Output of a DFT surrogate for known or invented materials (not first-principles results)

[ML-r2SCAN+rVV10] titanium (Ti) (R-3m, no. 166), isolated Ca impurity: heat of solution from its element = 2.1 eV
[ML-RPBE] Ti2CuMg5 intermetallic (P4/mmm, no. 123), (111)-oriented surface: adsorption energy of H by RPBE = -0.7 eV
[ML-r2SCAN] GaCu2Bi9O18 (P2/m): estimated band gap = 0.5 eV
[ML-DD-RSH-CAM] potassium sodium zirconium oxide (K4Na2ZrO5) (I4_1/amd, no. 141), H_i defect (remark: further charges may be stable): transition level above valence band (+1/0) = 4.9 eV
[ML-r2SCAN] K3Ti2In5 intermetallic (Ibam, no. 72), (110)-oriented surface: work function = 2.6 eV
[ML-r2SCAN] Co3S4 (Fd-3m) (remark: without LO-TO splitting): top optical phonon = 408 cm-1
[ML-r2SCAN+rVV10 with HSE06 band edges] cubic HoRh(100)/cubic ZnS(100) (remark: this method failed a lab check; 4f levels left out): electron barrier = 1.4 eV
[ML-r2SCAN] ZrO2 covered by VPt (remark: a learned potential made the glass): unrelaxed work of separation = 3.1 J/m²